Task: estimate the ML-HSE06 result for a vanadium monovacancy (v$_{\mathrm{V}}$) in VZn$_{2}$GaAs$_{2}$O$_{11}$ in R$\bar{3}$m (remark: further charges may be stable).
Answer: (+1/0) charge transition level above the VBM 1.4 eV